# Surrogate-model predictions for known or invented materials

| crystal | space group | case | functional | remark | result |
|---|---|---|---|---|---|
| Mg12Si3GeO4 | No. 2 | Li_Mg defect | ML-DD-RSH-CAM | further charges may be stable | transition level above valence band (0/-1) 0.04 eV |
| Al3Pd4Zr(01-18) surface | No. 166 | - | ML-r2SCAN | - | work function 4.43 eV |